Properties predicted by machine learning for materials that may not exist (not simulated directly):

rhodium phosphide (RhP3) (Im-3) | ML-DFT-r2SCAN | resistivity ρ at 300 K: 55 μΩ cm
La-Pt-Zn compound La2Pt2Zn (P-4m2) | ML-DFT-r2SCAN | resistivity ρ at 300 K: 68 μΩ cm